At the ML-r²SCAN+rVV10 with HSE06 band edges level, I4/mcm Ir3Si(001) on P4/nmm PrOI(001) (remark: this method failed a lab check; 4f levels left out) shows an Ec − EF at the interface of 1.59 eV.
At the ML-r²SCAN+rVV10 with HSE06 band edges level, the monoclinic Cu6Sn5(100)/orthorhombic CrSBr(001) interface (remark: this method failed a lab check) shows an Ec − EF at the interface of 0.27 eV.
At the ML-r²SCAN+rVV10 with HSE06 band edges level, Fm-3m VN(100) on F-43m BeTe(100), fit 2 (remark: this method failed a lab check) shows an Ec − EF at the interface of 1.93 eV.
According to ML-r²SCAN+rVV10 with HSE06 band edges, P63/mmc Mg(10-10) on P41212 SiO2(101) (remark: this method failed a lab check) has an Ec − EF at the interface of 2.14 eV.
According to ML-r²SCAN+rVV10 with HSE06 band edges, the cubic ZrC(100)/hexagonal MoS2(0001) interface (remark: this method failed a lab check) has an Ec − EF at the interface of 0.30 eV.
At the ML-r²SCAN+rVV10 with HSE06 band edges level, P63/mmc Zn(0001) on P4/nmm SnO(001) (remark: this method failed a lab check) shows an Ec − EF at the interface of -0.25 eV.
According to ML-r²SCAN+rVV10 with HSE06 band edges, the orthorhombic RuB2(110)/cubic CdS(110) interface (remark: this method failed a lab check) has an Ec − EF at the interface of -0.08 eV.
According to ML-r²SCAN+rVV10 with HSE06 band edges, the hexagonal Ta3AlC2(0001)/cubic RbH(100) interface (remark: this method failed a lab check) has an Ec − EF at the interface of 0.42 eV.
At the ML-r²SCAN+rVV10 with HSE06 band edges level, P63/mmc Re(0001) on Ia-3 La2O3(110) (remark: this method failed a lab check) shows an Ec − EF at the interface of 1.45 eV.
At the ML-r²SCAN+rVV10 with HSE06 band edges level, the cubic NdSe(100)/hexagonal CdS(10-10) interface (remark: this method failed a lab check; 4f levels left out) shows an Ec − EF at the interface of -0.12 eV.
At the ML-r²SCAN+rVV10 with HSE06 band edges level, the cubic FeCo(110)/tetragonal Ca3BN3(110) interface (remark: this method failed a lab check) shows an Ec − EF at the interface of 0.34 eV.
According to ML-r²SCAN+rVV10 with HSE06 band edges, P42/mnm MoO2(100) on P-3m1 CaCd2P2(0001) (remark: this method failed a lab check) has an Ec − EF at the interface of 1.68 eV.